Approximate values from a learned model:

| Compound | Space group | Functional | Result |
|---|---|---|---|
| LuNi2Sr2Be | Pm | ML-GGA-PBEsol | states at Fermi level 0.7 per eV per atom |
| Cs10Sb10Cl4O25F6 | P-1 | ML-r²SCAN | highest polar longitudinal frequency 836 cm-1 |